Formula  Space group  Functional  Electron effective mass [m_e]
Ba2 S4 Si1  Ama2  ML-r2SCAN+rVV10  0.75
La3Y3Se8S  P-1  ML-r2SCAN+rVV10  0.62